Machine-learning estimates for real and hypothetical materials (not calculations):

ML-r2SCAN gives SrAuCd2In (Imm2) an interband ε2 (2 eV) of 13.2.
ML-r2SCAN+rVV10 predicts that AuAl2Se (Cmc2_1, No. 36) has an interband ε2 (2 eV) of 8.9.
ML-r2SCAN gives Sc2NiAl (Pmc2_1, No. 26) an interband ε2 (2 eV) of 19.0.
ML-r2SCAN predicts that Mg3RhPd2Ga3 (P-62m) has an interband ε2 (2 eV) of 13.1.
ML-r2SCAN predicts that Ca2EuNi12Bi3As6 (P-6m2, No. 187) has an interband ε2 (2 eV) of 14.4.
ML-r2SCAN gives ScTi4Ga4AgSb (R-3m) an interband ε2 (2 eV) of 19.9.
ML-r2SCAN predicts that Gd2Y2Mg3ZrSc4Al3 (P4/nmm, No. 129) has an interband ε2 (2 eV) of 18.9.
ML-r2SCAN gives Sc2VB2Ir3Rh2 (Pc) an interband ε2 (2 eV) of 27.4.